# Output of a DFT surrogate for real and hypothetical materials

amorphous FeHfBP (atomic ratio Fe:Hf:B:P = 47:15:5:33); ML-DFT (r2SCAN) (remark: a learned potential made the glass); ρ: 8.12 g cm⁻³